# Approximate values from a learned model for known or invented materials

Calculations on Mn replacing Sc in monoclinic BaAgScSe3 [P2_1/m] with ML-HSE06 (remark: further charges may be stable) yield a charge-state transition level (-1/0) referenced to the VBM of 0.03 eV.